About these data: all values are estimated by a machine-learned model of the named method and are neither calculated nor measured. Some random noise has been added.

Question: For the H_i defect at the interface of Hf5Ge3 (Mn5Si3 type) on Si(001) (remark: an idealized interface), what is the segregation energy in estimated r2SCAN? Answer: -0.8 eV.
Property: best-site segregation energy; system: substitutional nitrogen at the buried interface of Hf2Cu (relaxed from COD 1524980)-covered Ge(001) (remark: an idealized interface); estimated r2SCAN value: -4.6 eV.
The short answer is that the estimated r2SCAN segregation energy (dopant energy at the best interface site minus that inside the semiconductor) for the CoSi (FeSi type)/SiGe(001) interface with nitrogen at an interstitial site (remark: an idealized interface) is about -2.32 eV.
Our estimated r2SCAN estimate of the segregation energy for the nitrogen interstitial at the interface that SiGe(001) forms with Nb (remark: an idealized interface) is about -1.82 eV.
The estimated r2SCAN result for the best-site segregation energy (interface minus semiconductor interior) of interstitial lithium at the interface of Ge(110) with an overlayer of Gd3Si5 (AlB2 type with ordered vacancies) (remark: an idealized interface) is -0.8 eV.
In estimated r2SCAN, the interface segregation energy (lowest-energy interface site minus semiconductor bulk site) associated with the sodium interstitial at the interface between amorphous Y0.8Ta0.2O1.7 and SiGe3(001) (remark: an idealized interface; a learned potential made the glass) is about -2.6 eV.
Estimated r2SCAN predicts the dopant segregation energy (best interface site relative to the semiconductor interior, negative if the interface is preferred) for substitutional boron at the Si(110) face beneath a layer of Hf5Ge3 (remark: an idealized interface) to be -1.4 eV.
The estimated r2SCAN functional places the interface segregation energy for a substitutional germanium atom at the Cr3Ga (relaxed from COD 1524415)/Si(111) interface (remark: an idealized interface) at 0.0 eV.
Note on one nickel atom in an interstitial position at the interface of SiGe(001) with an overlayer of Rh2Ge (Co2Si type) (remark: an idealized interface): segregation energy (best interface site versus semiconductor bulk, negative values favour pile-up) with estimated r2SCAN is -1.41 eV.
Q: What is the estimated r2SCAN energy of segregation (dopant at the optimal interface site minus dopant in the semiconductor) for the Sr/SiGe(001) heterointerface hosting the Sb_Si substitutional defect (remark: an idealized interface)? A: -2.71 eV.
Modelling substitutional zinc in the interfacial region of ZrGe (FeB type)/SiGe(001) (remark: an idealized interface) with estimated r2SCAN, one finds that the interface segregation energy is about -1.01 eV.
For reference, the estimated r2SCAN minimum segregation energy (interface minus semiconductor interior, at the most favourable site) for one chromium atom in an interstitial position at the interface of ScGe on Si(110) (remark: an idealized interface) is about -1.4 eV.
Question: For the Gd3Si5/SiGe(001) heterointerface hosting the indium-on-Si substitution (remark: an idealized interface), what is the dopant segregation energy (positive if the dopant prefers the semiconductor interior to every interface site) in estimated r2SCAN? Answer: about -1.1 eV.
When the Al_Ge substitutional defect in the interfacial region of Hf2Si (CuAl2 type)/Ge(001) (remark: an idealized interface) is treated with estimated r2SCAN, the minimum segregation energy (interface minus semiconductor interior, at the most favourable site) is -1.2 eV.
Estimated interface segregation energy for an extra titanium atom between lattice sites at an interface site in the YSi/Ge(110) stack (remark: an idealized interface) (estimated r2SCAN): -2.8 eV.
For the interface segregation energy (lowest-energy interface site minus semiconductor bulk site) for one silicon atom in place of a host Ge atom at the interface of Ge(001) with an overlayer of NiGe (remark: an idealized interface), the estimated r2SCAN value is about -0.5 eV.
